Surrogate-model predictions

compound	theory	remark	ideal work of separation [J/m2]
BaPd(111)/GeAsSe(001)	ML-estimated r2SCAN+rVV10	this method failed a lab check: work of separation	0.9
hexagonal Co(0001)/Ba2TiO4(001)	ML-estimated r2SCAN+rVV10	this method failed a lab check: work of separation	0.8
SrSb2O6(10-12)/zinc-blende BN(110)	ML-estimated r2SCAN+rVV10	-	1.4
zinc-blende BN(110)/SrF2(110)	ML-estimated r2SCAN+rVV10	-	0.4